Estimates for ideal, clean interfaces

Calculations on NiAl(110) on AlF₃(011̄2) with ML-predicted r²SCAN+rVV10 (remark: this method failed a lab check: a work of adhesion's change between two substrates) yield an ideal work of separation of 0.39 J m⁻². With ML-predicted r²SCAN+rVV10, we obtain for cubic Laves phase PrMg₂(111) with a hexagonal SrAg₅(112̄1) overlayer an ideal work of separation of 1.79 J m⁻².